Output of a DFT surrogate for materials that may not exist

Y3Sc2Al3O12 garnet was studied in ML-r2SCAN meta-GGA, where its IR intensity of the most intense mode equals 3749 km/mol.
Within ML-r2SCAN+U, FeMg2Ge2O7 (P-421m, no. 113) is found to have a net magnetization of 0.00 μ_B/atom.